Estimated by a model fitted to DFT

Crystal  Symmetry  Case  Method  Binding energy (positive if they attract) (N_O(+4) + Na_In(-1) → N_O–Na_In(+3)) [eV]
bixbyite indium sesquioxide  Ia-3  N–Na defect pair (N_O–Na_In)  ML-predicted hybrid DFT (HSE06)  4